ML estimates for known or invented materials (not calculations):

| Crystal | Space group | System | Method | Remark | Result |
|---|---|---|---|---|---|
| rhombohedral Ba1 Br6 K4 | R-3c | - | ML-r2SCAN+rVV10 | - | B0 16 GPa |
| Fm-3m HoS(100) on Cmc21 Rb2Se3(010) | - | - | ML-r2SCAN+rVV10 with HSE06 band edges | this method failed a lab check; 4f levels left out | n-type Schottky barrier height 0.1 eV |
| AgIn5S8 | C2 | - | ML-r2SCAN+rVV10 | - | estimated bandgap energy 0.8 eV |
| monoclinic As1 Au1 O4 | C2/c | fluorine atom occupying an oxygen lattice site | ML-r2SCAN with HSE06 band edges | further charges may be stable | ε(0/+1) − Ev 1.9 eV |
| amorphous Zr0.87Ta0.13O2.065 | - | - | ML-r2SCAN+rVV10 | a learned potential made the glass | energy of formation from the elements -3.6 eV atom⁻¹ |
| AlSiSe3 | P-31m | N on Se's site | ML-HSE06 | further charges may be stable | ε(0/+1) − Ev 0.4 eV |
| rhombohedral Au3 Y1 Zn3 | R-3 | - | ML-r2SCAN | - | free-carrier plasma frequency 3.9 eV |
| a-ZrO2 covered by Hf3Sc | - | - | ML-r2SCAN | a learned potential made the glass | unrelaxed work of separation 4.6 J/m2 |
| triclinic Ca2 S7 V2 | P1 | - | ML-r2SCAN | without LO-TO splitting | highest phonon wavenumber at q = 0 (without LO–TO splitting) 511 cm^-1 |
| orthorhombic Al1 Pd3 Ti2(111) surface | Cmmm | - | ML-r2SCAN | - | surface energy σ 1.8 J/m2 |
| junction between AlxGa1−xAs (x = 0.625) and In0.1875Ga0.8125As0.9375P0.0625, coherently strained to (001)-oriented GaAs | - | - | ML-HSE06 with spin–orbit coupling | this method failed a lab check | conduction band lineup (In0.1875Ga0.8125As0.9375P0.0625 measured from Al0.625Ga0.375As) -0.5 eV |
| monoclinic Co3 Hf1 Li3 O20 Sb3 Ti3 | P21 | - | ML-r2SCAN+U | without LO-TO splitting | highest phonon wavenumber at q = 0 (without LO–TO splitting) 791 cm^-1 |